{"formula": "La2AlCo9", "sg": "R-3m", "xc": "ML-r²SCAN", "formation energy per atom [eV per atom]": 0.0}
{"formula": "Ba₇HfAl₂B₄O₁₈", "sg": "#2", "xc": "ML-r²SCAN", "static relative permittivity": 14}